amorphous Ca<sub>81</sub>Ta<sub>12</sub>La<sub>5</sub>B<sub>2</sub> (at.%) by ML-r²SCAN (remark: a learned potential made the glass) => energy of formation ΔE<sub>f</sub> 0.2 eV/atom
orthorhombic BeHg<sub>3</sub>S<sub>4</sub> (space group Pmn2<sub>1</sub>, orthorhombic) by ML-r2SCAN+rVV10 => predicted VBM–CBM gap 0.8 eV
orthorhombic RuY<sub>2</sub>Zn (space group Amm2, orthorhombic) by ML-HSE06 => predicted VBM–CBM gap 0.0 eV
rhombohedral As<sub>6</sub>NiO<sub>24</sub>Zr<sub>4</sub> (space group R-3, rhombohedral) by ML-r²SCAN => modulus of rigidity (G) 41 GPa
Zr<sub>3</sub>O(0001) [R-3c]/Sr<sub>4</sub>P<sub>2</sub>O(001) [I4/mmm] contact, coincidence cell 3 by ML-r2SCAN+rVV10 with HSE06 band edges (remark: this method failed a lab check) => Φ<sub>Bn</sub> -0.1 eV
monoclinic AuCrSe<sub>4</sub> (space group P2/m, monoclinic), (22-1) surface plane by ML-r2SCAN+rVV10 => IP 5.4 eV
In<sub>0.1875</sub>Ga<sub>0.8125</sub>As<sub>0.25</sub>P<sub>0.75</sub>/In<sub>x</sub>Al<sub>1−x</sub>As (x = 0.25) interface (substrate: GaAs(001)) by ML-HSE06 with spin–orbit coupling (remark: this method failed a lab check) => hole barrier from In<sub>0.1875</sub>Ga<sub>0.8125</sub>As<sub>0.25</sub>P<sub>0.75</sub> into In<sub>0.25</sub>Al<sub>0.75</sub>As 0.0 eV
amorphous (Nb<sub>2</sub>O<sub>5</sub>)<sub>0.6</sub>(B<sub>2</sub>O<sub>3</sub>)<sub>0.4</sub> by ML-r2SCAN+rVV10 (remark: a learned potential made the glass) => E-modulus 57 GPa